Learned estimates of DFT results for materials that may not exist:

ML-r2SCAN+rVV10 run on (001) C4H16I4N2Zn2Pb surface (P2_1/c), from the bulk band edges finished: ionization energy = 5.77 eV